ML estimates (not simulated directly):

- Cr3Ge8Ni in C2: ML-r2SCAN (remark: probably metallic, and in good metals electrons carry most of the heat) lower limit of lattice thermal conductivity 1.0 W/m·K
- Se18V11 in P1: ML-r²SCAN+rVV10 (remark: probably metallic, and in good metals electrons carry most of the heat) lower limit of lattice thermal conductivity 0.74 W/m·K
- IrPd2Zr6 in P-62m: ML-r2SCAN (remark: probably metallic, and in good metals electrons carry most of the heat) lower limit of lattice thermal conductivity 0.60 W/m·K
- Mg2ZnMoO6 in R3: ML-r2SCAN lower limit of lattice thermal conductivity 1.5 W/m·K
- AgCuIrSc in Pmmm: ML-r2SCAN (remark: probably metallic, and in good metals electrons carry most of the heat) lower limit of lattice thermal conductivity 0.9 W/m·K
- O13SnTe6 in P-1: ML-r²SCAN+U lower limit of lattice thermal conductivity 0.72 W/m·K
- Au4Ba8HgSr2 in P4mm: ML-r2SCAN (remark: probably metallic, and in good metals electrons carry most of the heat) lower limit of lattice thermal conductivity 0.23 W/m·K
- Cu3Ge2Si4Ti6 in R-3m: ML-r2SCAN (remark: probably metallic, and in good metals electrons carry most of the heat) lower limit of lattice thermal conductivity 1.3 W/m·K
- AsAuS4 in P-1: ML-r²SCAN+rVV10 lower limit of lattice thermal conductivity 0.33 W/m·K
- Ca4Zr2Al3Co3Ir3 in Fm-3m: ML-r2SCAN (remark: probably metallic, and in good metals electrons carry most of the heat) lower limit of lattice thermal conductivity 0.78 W/m·K
- Cu3TiS4 in I-42m: ML-r2SCAN (remark: probably metallic, and in good metals electrons carry most of the heat) lower limit of lattice thermal conductivity 0.77 W/m·K
- Fe17MoNi6SnTc12 in C2/m: ML-r2SCAN (remark: probably metallic, and in good metals electrons carry most of the heat) lower limit of lattice thermal conductivity 1.2 W/m·K
- RhSc3Se in Cmcm: ML-r2SCAN (remark: probably metallic, and in good metals electrons carry most of the heat) lower limit of lattice thermal conductivity 0.80 W/m·K
- Y3BiS2 in P-3m1: ML-r2SCAN (remark: probably metallic, and in good metals electrons carry most of the heat) lower limit of lattice thermal conductivity 0.68 W/m·K
- Al3Ir2O18Ra6Sc in Fdd2: ML-r2SCAN lower limit of lattice thermal conductivity 1.0 W/m·K
- AgO5RhSe in C2/c: ML-r2SCAN lower limit of lattice thermal conductivity 1.0 W/m·K